Formula, Space group, Case, Theory, Remark, Result
Ce₃O₈Th(12-31) surface, No. 143, from the bulk band edges, ML-HSE06, -, valence band maximum below the vacuum level 6.99 eV
BeCuScSe₃, No. 122, -, ML-r²SCAN, -, shear elastic modulus 20.3 GPa
Ga4Sb2AsP, P-4m2, Sb on Ga's site, ML-HSE06, further charges may be stable, (0/+1) donor level above the valence band 0.64 eV
half-Heusler AlGeLi, -, -, ML-r²SCAN, -, mh 0.268 m₀
Sr₄As₂O(001) grown on BaMg₂P₂(10-11), -, -, ML-r²SCAN+rVV10 with HSE06 band edges, -, band offset VBM(Sr₄As₂O) − VBM(BaMg₂P₂) 0.33 eV
O₁₆SnTi₄W₂, No. 87, -, ML-HSE06, -, high-frequency relative permittivity 4.94
SrGa₂Te₄(010)/AlSb(110) interface, -, -, ML-r²SCAN+rVV10, this method failed a lab check, W_sep 0.36 J/m2
amorphous Zr1O1.45N0.36 on monolayer WS2, -, -, ML-r²SCAN with hybrid band edges, a learned potential made the glass; this method failed a lab check, band offset CBM(Zr₁O₁.₄₅N₀.₃₆) − CBM(WS₂) 1.23 eV
AsNaS₂Sc₂(0001) surface, No. 160, -, ML-r²SCAN+rVV10, -, valence band maximum below the vacuum level 1.84 eV
BiIPd₄Te₆, No. 156, -, ML-r²SCAN+rVV10, -, predicted energy band gap 0.00 eV
ordered Zn₂In₀.₅Ga₀.₅(311) surface, No. 216, -, ML-r²SCAN, -, E_ads(H) from r2SCAN 0.33 eV
NTiW₂(103) surface, No. 71, -, an ML model of the study of adsorption in HSE06+D4 (starting from r²SCAN's structures), -, energy of adsorption of oxygen from D4-corrected HSE06 -2.51 eV